# ML estimates

[ML-r²SCAN] crystalline NiTaN2/a-HfO2 interface (remark: a learned potential made the glass; this method failed a lab check): effective work function = 4.09 eV
[ML-r²SCAN] amorphous Ti–Al–Zr–O–N (22.4 at.% Ti, 10.6 at.% Al, 4.9 at.% Zr, 44.6 at.% O and 17.4 at.% N) (remark: a learned potential made the glass): static dielectric constant = 24.9
[ML-PBEsol+U] VO(SO4) (space group C2, monoclinic) (remark: without LO-TO splitting): highest zone-center phonon frequency = 1187 cm-1
[ML-HSE06] Sc6As2SeS3 (space group C2/m, monoclinic): predicted band gap = 0.00 eV
[ML-r2SCAN+rVV10] LuSBr bilayer (remark: this method failed a lab check): work of separation = 0.220 J/m²
[ML-r²SCAN] BaNpCu5S5(100) (space group C2/m, monoclinic): surface energy = 0.57 J/m2
[ML-r²SCAN] NiAl/a-SiO2 interface (remark: a learned potential made the glass; this method failed a lab check): effective work function = 4.13 eV
[ML-r2SCAN+rVV10] amorphous B–Li–O (35.3 at.% B, 7.8 at.% Li and 56.9 at.% O) (remark: a learned potential made the glass): density = 2.05 g/cm³
[ML-r²SCAN] Hf6Ga6N (space group Fd-3m, cubic): mean linear thermal expansion at 300 K = 9.7 ppm/K
[ML-PBEsol] Nb2NiSb3 (space group P-4m2), (001) surface: surface energy = 0.86 J/m2
[ML-r2SCAN+rVV10] amorphous La–Ti–O–N (22.7 at.% La, 19.3 at.% Ti, 29 at.% O and 29 at.% N) (remark: a learned potential made the glass): formation energy = -2.60 eV/atom
[ML-r²SCAN] InSnTaSe6 (space group P43), temperature: 300: mean lattice thermal conductivity with one isotope of each element at 300 K by the Boltzmann equation in r2SCAN = 1.57 W/(m K)
[ML-r²SCAN] Os3Pt/a-Al2O3 interface (remark: a learned potential made the glass): unrelaxed work of separation = 1.52 J/m²
[ML-r2SCAN+rVV10] LaScO3 (100) (orthorhombic perovskite structure) covered by CoAl (110) (remark: this method failed a lab check): work of separation = 1.54 J/m²
[ML-HSE06 with spin–orbit coupling] junction between AlP1−xSbx (x = 0.75) and AlAs1−xSbx (x = 0.375), (001) orientation, at the in-plane lattice constant of GaSb (remark: this method failed a lab check): electron barrier from the first layer into the second = -0.10 eV
[ML-r2SCAN+U] HoZrCr2O8 (space group P1): formation energy = -2.79 eV/atom
[ML-DD-RSH-CAM] CdInAsS (space group R3m), Li on Cd's site (remark: further charges may be stable): transition level above valence band (0/-1) = 0.02 eV
[an ML model of a learned potential] amorphous Si–Ta–Ca–O–N (15.6 at.% Si, 15.3 at.% Ta, 4.6 at.% Ca, 45.1 at.% O and 19.3 at.% N): density = 5.19 g/cm³
[ML-r2SCAN on a learned potential's paths] Ba3IrAu (space group P21/m, monoclinic), barium vacancy migration, path: the easiest: migration barrier = 0.52 eV
[ML-r²SCAN] Au3Zn4 (space group Cc, monoclinic), neutral gold vacancy, gold-rich environment: formation energy = 0.68 eV
[ML-r²SCAN] Mg2Zn2CdS5 (space group Pm-3, cubic): predicted band gap = 2.72 eV
[ML-r2SCAN+D3] amorphous GeAsSbS (atomic ratio Ge:As:Sb:S = 28:8:9:55) (remark: a learned potential made the glass): formation energy = -0.19 eV/atom
[ML-r²SCAN] CuSi40TiTe32(10-2) (space group Pm, monoclinic): adsorption energy of H by r2SCAN = -0.61 eV
[ML-r2SCAN+rVV10] SnGe4S6 (space group F-43m, cubic): formation energy = -0.27 eV/atom
[ML-r²SCAN] Sc2SnO2 (space group I4/mmm, tetragonal), neutral tin vacancy, tin-rich environment: formation energy = 0.82 eV
[ML-r2SCAN+rVV10 with HSE06 band edges] Pd2Si (10-10) (P-62m) contact on MnO (100) (Fm-3m) (remark: this method failed a lab check): electron barrier = 1.33 eV
[ML-r²SCAN] amorphous Si–Mg–Al–Ti–O–N (20.1 at.% Si, 9.6 at.% Mg, 8.8 at.% Al, 3.4 at.% Ti, 34.9 at.% O and 23.2 at.% N) (remark: a learned potential made the glass): formation energy = -2.19 eV/atom
[ML-HSE06 with spin–orbit coupling] Hg0.5625Zn0.125Mg0.3125Se0.625Te0.375/InAs0.875Sb0.125 on GaSb(001) (remark: this method failed a lab check): electron barrier from the first layer into the second = -0.25 eV
[ML-r²SCAN] Lu4C2TeS (space group P-6m2, hexagonal): shear modulus = 78 GPa
[ML-r²SCAN] CaMgMnO4 (space group Pmc21, orthorhombic): predicted band gap = 1.67 eV
[ML-LDA] Sc2MoN(10-1) (space group P21/m, monoclinic): work function = 3.26 eV
[ML-r2SCAN+rVV10 with HSE06 band edges] BaTi2O5 (10-1) (C2)/CaF2 (111) (Fm-3m) interface: valence offset (film less substrate) = 3.07 eV